Machine-learning estimates, not calculations

CoAl(110) on CoSi(001) (FeSi structure) by estimated r2SCAN+rVV10 (remark: this method has passed no lab check, and failed one on pairs that react) => work of interfacial separation per unit area 3.6 J m⁻²